Formula	Symmetry	System	Method	Result
rhombohedral SrHfBi2O6	R-3	-	ML-r²SCAN, of the electrons alone, at long wavelengths	refractive index anisotropy (Δn) 0.162
trigonal Zn2MnMg2Ca2F14	P-31c	temp. 300 K	ML-r²SCAN+U	lattice contribution to the thermal conductivity with 100 nm grains 2.99 W/mK
orthorhombic GaLi2H5	Cmcm	-	ML-r²SCAN	energy separation between the two highest valence bands 0.171 eV
tetragonal Mg2NaRb2H7	I4/mmm	-	ML-r²SCAN	gap to the next-higher conduction band 0.40 eV
monoclinic NbLi4KO5	C2/m	-	ML-r²SCAN shifted to the HSE06 gap	direct optical absorption onset E_onset at 1 μm⁻¹ 5.83 eV
hexagonal BaSb	P6_3/mmc	-	ML-r²SCAN+rVV10	E_coh 3.69 eV atom⁻¹
orthorhombic Bi2ZrCs2	Ibam	-	ML-r²SCAN+rVV10 shifted to the HSE06 gap	birefringence at 589 nm 0.84
tetragonal RbSeF5	I4/m	-	ML-r²SCAN shifted to the HSE06 gap	Abbe number Vd 38.0